| Formula | Theory | Remark | Result |
|---|---|---|---|
| β-Al1.5Ga0.5O3/β-Al0.75Ga1.25O3 on β-Al0.25Ga1.75O3(−201) | an ML model of a dielectric-dependent hybrid with spin–orbit coupling | this method failed a lab check | conduction-band offset (β-Al0.75Ga1.25O3 minus β-Al1.5Ga0.5O3) -0.65 eV |
| β-In0.25Ga1.75O3/β-Al1.25Ga0.75O3 on β-Ga2O3(001) | an ML model of a dielectric-dependent hybrid with spin–orbit coupling | this method failed a lab check | conduction-band offset (β-Al1.25Ga0.75O3 minus β-In0.25Ga1.75O3) 1.25 eV |
| KSb0.75Nb0.25O3/KTaO3 on LaScO3(001) | an ML model of a dielectric-dependent hybrid with spin–orbit coupling | this method failed a lab check | conduction-band offset (KTaO3 minus KSb0.75Nb0.25O3) 1.19 eV |
| KTaO3/CaTiO3 heterojunction, coherently strained to (001)-oriented NaTa0.75Nb0.25O3 | an ML model of a dielectric-dependent hybrid with spin–orbit coupling | this method failed a lab check | conduction-band offset (CaTiO3 minus KTaO3) 0.28 eV |
| YxBi1−xGaO3 (x = 0.5)/AgNbO3 heterojunction, coherently strained to (001)-oriented K0.5Ag0.5TaO3 | an ML model of a dielectric-dependent hybrid with spin–orbit coupling | this method failed a lab check | conduction-band offset (AgNbO3 minus Y0.5Bi0.5GaO3) -2.02 eV |
| NaTaO3/SrTiO3 heterojunction, coherently strained to (001)-oriented LaAl0.25Sc0.75O3 | an ML model of a dielectric-dependent hybrid with spin–orbit coupling | this method failed a lab check | conduction-band offset (SrTiO3 minus NaTaO3) -0.30 eV |
| BaHfxTi1−xO3 (x = 0.75)/SrZrxTi1−xO3 (x = 0.75) heterojunction, coherently strained to (001)-oriented La0.5Bi0.5ScO3 | an ML model of a dielectric-dependent hybrid with spin–orbit coupling | this method failed a lab check | conduction-band offset (SrZr0.75Ti0.25O3 minus BaHf0.75Ti0.25O3) 0.18 eV |
| PbSnO3/LaSc0.75In0.25O3 on La0.5Bi0.5Al0.25In0.75O3(001) | an ML model of a dielectric-dependent hybrid with spin–orbit coupling | this method failed a lab check | conduction-band offset (LaSc0.75In0.25O3 minus PbSnO3) 2.83 eV |
| NaTaxNb1−xO3 (x = 0.5)/KxNa1−xNbO3 (x = 0.5) heterojunction, coherently strained to (001)-oriented KNbO3 | an ML model of a dielectric-dependent hybrid with spin–orbit coupling | this method failed a lab check | conduction-band offset (K0.5Na0.5NbO3 minus NaTa0.5Nb0.5O3) -0.47 eV |
| SrZrxSn1−xO3 (x = 0.5)/SrTiO3 heterojunction, coherently strained to (001)-oriented SrSn0.75Ti0.25O3 | an ML model of a dielectric-dependent hybrid with spin–orbit coupling | this method failed a lab check | conduction-band offset (SrTiO3 minus SrZr0.5Sn0.5O3) -2.47 eV |
| SrGeO3/LaAlxSc1−xO3 (x = 0.25) heterojunction, coherently strained to (001)-oriented SrTiO3 | an ML model of a dielectric-dependent hybrid with spin–orbit coupling | this method failed a lab check | conduction-band offset (LaAl0.25Sc0.75O3 minus SrGeO3) 3.95 eV |
| β-AlxIn1−xGaO3 (x = 0.5)/β-Ga2O3 heterojunction, coherently strained to (010)-oriented β-In0.5Ga1.5O3 | an ML model of a dielectric-dependent hybrid with spin–orbit coupling | this method failed a lab check | conduction-band offset (β-Ga2O3 minus β-Al0.5In0.5GaO3) -0.06 eV |
| YScO3/LaInO3 heterojunction, coherently strained to (001)-oriented BiScO3 | an ML model of a dielectric-dependent hybrid with spin–orbit coupling | this method failed a lab check | conduction-band offset (LaInO3 minus YScO3) -1.41 eV |
| KSbO3/PbTi0.25Ge0.75O3 on LaGaO3(001) | an ML model of a dielectric-dependent hybrid with spin–orbit coupling | this method failed a lab check | conduction-band offset (PbTi0.25Ge0.75O3 minus KSbO3) 2.49 eV |
| KxAg1−xNbO3 (x = 0.5)/NaSbO3 heterojunction, coherently strained to (001)-oriented SrTiO3 | an ML model of a dielectric-dependent hybrid with spin–orbit coupling | this method failed a lab check | conduction-band offset (NaSbO3 minus K0.5Ag0.5NbO3) -0.48 eV |
| β-(AlxIn1−x)2O3 (x = 0.75)/β-(AlxGa1−x)2O3 (x = 0.625) heterojunction, coherently strained to (001)-oriented β-AlIn0.25Ga0.75O3 | an ML model of a dielectric-dependent hybrid with spin–orbit coupling | this method failed a lab check | conduction-band offset (β-Al1.25Ga0.75O3 minus β-Al1.5In0.5O3) 0.32 eV |
| LaGaO3/Ca0.5Pb0.5Hf0.25Ge0.75O3 heterojunction, coherently strained to (001)-oriented PbZr0.5Hf0.5O3 | an ML model of a dielectric-dependent hybrid with spin–orbit coupling | this method failed a lab check | conduction-band offset (Ca0.5Pb0.5Hf0.25Ge0.75O3 minus LaGaO3) -1.09 eV |
| SrZrxHf1−xO3 (x = 0.75)/Y0.5Bi0.5Al0.25Sc0.75O3 heterojunction, coherently strained to (001)-oriented SrTiO3 | an ML model of a dielectric-dependent hybrid with spin–orbit coupling | this method failed a lab check | conduction-band offset (Y0.5Bi0.5Al0.25Sc0.75O3 minus SrZr0.75Hf0.25O3) -0.45 eV |
| Y0.5Bi0.5LuO3/NaNbO3 on LaScO3(001) | an ML model of a dielectric-dependent hybrid with spin–orbit coupling | this method failed a lab check | conduction-band offset (NaNbO3 minus Y0.5Bi0.5LuO3) -1.93 eV |
| YScO3/SrHfO3 heterojunction, coherently strained to (001)-oriented PbZrO3 | an ML model of a dielectric-dependent hybrid with spin–orbit coupling | this method failed a lab check | conduction-band offset (SrHfO3 minus YScO3) -0.38 eV |
| β-AlxIn1−xGaO3 (x = 0.75)/β-(AlxGa1−x)2O3 (x = 0.75) heterojunction, coherently strained to (−201)-oriented β-Al0.5In0.25Ga1.25O3 | an ML model of a dielectric-dependent hybrid with spin–orbit coupling | this method failed a lab check | conduction-band offset (β-Al1.5Ga0.5O3 minus β-Al0.75In0.25GaO3) 0.63 eV |
| SrSnxGe1−xO3 (x = 0.5)/NaTaO3 heterojunction, coherently strained to (001)-oriented AgTaO3 | an ML model of a dielectric-dependent hybrid with spin–orbit coupling | this method failed a lab check | conduction-band offset (NaTaO3 minus SrSn0.5Ge0.5O3) 0.75 eV |
| KNbO3/BiScO3 heterojunction, coherently strained to (001)-oriented NaNbO3 | an ML model of a dielectric-dependent hybrid with spin–orbit coupling | this method failed a lab check | conduction-band offset (BiScO3 minus KNbO3) 1.51 eV |
| LaScO3/PbZr0.5Hf0.5O3 on PbSnO3(001) | an ML model of a dielectric-dependent hybrid with spin–orbit coupling | this method failed a lab check | conduction-band offset (PbZr0.5Hf0.5O3 minus LaScO3) -1.96 eV |